1. Y10Al3Zn3Ni (space group P63mc, hexagonal): ML-r²SCAN mean sound velocity v_m 2.84 km s⁻¹
2. Y6Zn4InSn2N3 (space group C2/c, monoclinic): ML-r²SCAN mean sound velocity v_m 3.32 km s⁻¹
3. Mg3MnNi2 (space group Fd-3m): ML-r²SCAN mean sound velocity v_m 3.84 km s⁻¹
4. Hg3Pb6Se3S2O4 (space group Pmma, orthorhombic): ML-r2SCAN+rVV10 mean sound velocity v_m 1.57 km s⁻¹
5. Sr2Li6Ir3F22 (space group P-1, triclinic): ML-r²SCAN mean sound velocity v_m 2.40 km s⁻¹
6. Pd2Al3 (space group P-3m1, trigonal): ML-r²SCAN mean sound velocity v_m 3.87 km s⁻¹
7. SrFe2Ga2Cr (space group P4/mmm, tetragonal): ML-r²SCAN mean sound velocity v_m 3.08 km s⁻¹
8. Cu2Ni3Rh3 (space group Pmmm, orthorhombic): ML-r²SCAN mean sound velocity v_m 3.27 km s⁻¹